README: all listed values are machine-learned estimates of what the stated method would give and should not be cited as calculations or measurements. Some random noise has been added.

We report the surrogate r2SCAN solute segregation energy (energy with the dopant at its preferred interface site less that with it in the semiconductor) for the ZrPt3/Ge(110) heterointerface hosting Pd at an interstitial site (remark: an idealized interface) as -1.32 eV.
Using surrogate r2SCAN, we find that the solute segregation energy (energy with the dopant at its preferred interface site less that with it in the semiconductor) for NiSi2 on Ge(001) with Pt at an interstitial site at the interface (remark: an idealized interface) is -1.81 eV.
The surrogate r2SCAN result for the minimum segregation energy (interface minus semiconductor interior, at the most favourable site) of the F interstitial at the junction of amorphous In0.9P0.1O1.6 and Si(001) (remark: an idealized interface; a learned potential made the glass) is -2.2 eV.
The entry for the Zr3Si2/Ge(111) heterointerface hosting Al on the Ge sublattice (remark: an idealized interface) records the surrogate r2SCAN segregation energy (energy change on moving the dopant from inside the semiconductor to its most stable interface site) as -0.7 eV.
Note that the surrogate r2SCAN minimum segregation energy (interface minus semiconductor interior, at the most favourable site) for an extra Sc atom between lattice sites in the interfacial region of Sc3Si5/Si(001) (remark: an idealized interface) is -1.0 eV.
Checked the surrogate r2SCAN interfacial segregation energy (energy at the preferred interface site, taking the semiconductor interior as zero) for the Ni2Si/Ge(001) heterointerface hosting the Cu interstitial (remark: an idealized interface) and got -2.06 eV.
Note on ZrPt3 on SiGe(001) with an interstitial B atom at the interface (remark: an idealized interface): interface segregation energy (referenced to the dopant inside the semiconductor, negative if the best interface site attracts it) with surrogate r2SCAN is -2.58 eV.
The short answer is that the surrogate r2SCAN segregation energy (dopant energy at the best interface site minus that inside the semiconductor) for Os on Si(110) with W at an interstitial site at the interface (remark: an idealized interface) is -2.3 eV.
The value we adopt for the surrogate r2SCAN interfacial dopant segregation energy of an interface between amorphous Zr0.6Tm0.4O1.54N0.17 and Si(001) containing substitutional S on the Si site (remark: an idealized interface; a learned potential made the glass) is -2.7 eV.
We report the surrogate r2SCAN best-site segregation energy for a single Mn interstitial in the interfacial region of NiGe/Si(111) (remark: an idealized interface) as about -1.96 eV.
The surrogate r2SCAN value of the minimum segregation energy (interface minus semiconductor interior, at the most favourable site) for interstitial Na at the plane of contact between Ta2Si (CuAl2 type) and Si(001) (remark: an idealized interface) is -1.0 eV.
